- I4/mcm Ba3SiO5(001) on Fd-3m Si(100), fit 3: ML-r²SCAN+rVV10 with HSE06 band edges band offset VBM(Ba₃SiO₅) − VBM(Si) -1.59 eV
- P63/mmc InSe(0001) on Fm-3m MgS(100): ML-r²SCAN+rVV10 with HSE06 band edges band offset VBM(InSe) − VBM(MgS) 0.21 eV